Within an ML model of a dielectric-dependent hybrid + spin-orbit coupling, the Sr0.5Pb0.5Zr0.75Ti0.25O3/SrHfO3 heterojunction grown on Ba0.5Pb0.5Zr0.5Sn0.5O3(001) (remark: this method failed a lab check) is found to have a CBO (SrHfO3 − Sr0.5Pb0.5Zr0.75Ti0.25O3) of 1.62 eV.